Estimates, from a fitted model

# ML-estimated bandgap [electron volts]; ML-estimated indentation hardness [GPa]; ML-estimated heat conductivity [W m⁻¹ K⁻¹]; ML-estimated formation enthalpy [eV/atom]
Rb2Ti0.14Sn0.86Br6: 2.24, 0.73, 0.52, -1.45
Ga2SSe2O10: 4.97, 4.3, 1.86, -1.51
HfCaGe2O7: 5.47, 7.6, 3.56, -2.78
SnZnLi2O4 (Pc, #7): 3.91, 4.6, 7.8, -2.05
SbCs3NBr3: 2.80, 0.76, 0.395, -1.25
Al0.13Cd0.95Sb0.05S0.87: 1.92, 1.9, 2.08, -0.73
Ce3ZrO7.84S0.16: 3.13, 9, 4.81, -3.73
BCu3S3: 2.14, 3.5, 1.60, -0.36
Ba3InS3.96ClO0.04: 3.44, 2.2, 0.90, -2.09
N5.64Cs0.36O: 3.68, 1.1, 1.42, 0.27
CdSr2SeO6 (P2_1/c, #14): 3.73, 6.1, 2.04, -2.12
Sm2La8S15: 2.25, 3.0, 1.30, -2.44
ZnNdSe2: 1.72, 2.4, 1.13, -1.59
Cu2CdGeTeS3: 1.68, 2.9, 1.56, -0.43
CaIn2NiO5: 2.60, 7.1, 3.94, -2.05
Zr2Sr3O7: 5.14, 7.9, 2.60, -3.56
Hf2Cs3AsSe11: 1.64, 1.3, 0.50, -1.01
Ag3AlP2: 0.86, 2.2, 1.60, -0.19
CdAg6Te4: 0.62, 0.65, 0.250, -0.19
K3LaAs2O8: 5.37, 2.6, 1.62, -2.33
Cr1.4Sc0.6O3: 3.05, 17, 7.5, -2.87
Tl2Sb8Se3: 0.62, 0.9, 0.64, -0.14
Zn0.3Ba0.7Se: 2.76, 1.9, 1.01, -1.90
KTbSiS4: 3.54, 2.5, 1.37, -1.66